# Neural-network predictions for real and hypothetical materials

According to ML-r2SCAN+U, monoclinic K$_2$Co(SeO$_4$)$_2$·6H$_2$O (space group No. 14) has a predicted E$_{gap}$ of 3.68 eV. According to an ML model of a dielectric-dependent hybrid + spin-orbit coupling, the junction between β-Al$_{1.5}$In$_{0.25}$Ga$_{0.25}$O$_3$ and β-(In$_x$Lu$_{1-x}$)$_2$O$_3$ (x = 0.25), (001) orientation, at the in-plane lattice constant of β-Al$_{1.25}$In$_{0.25}$Ga$_{0.5}$O$_3$ (remark: this method failed a lab check) has a VBO (β-Al$_{1.5}$In$_{0.25}$Ga$_{0.25}$O$_3$ − β-In$_{0.5}$Lu$_{1.5}$O$_3$) of -1.05 eV.